Neural-network predictions for possibly hypothetical materials:

With ML-DFT-r2SCAN, we obtain for a neutral Ga vacancy in Ni2VGa (Fm-3m) (Ga-rich) a formation energy without structural relaxation of 2.89 eV.